Machine-learning estimates, not calculations

| Formula | Theory | Remark | Separation work [J m-2] |
|---|---|---|---|
| P63/mmc Ti3SiC2(0001) on Pnnm InS(101) | ML-predicted r2SCAN+rVV10 | this method failed a lab check: work of separation | 3.47 |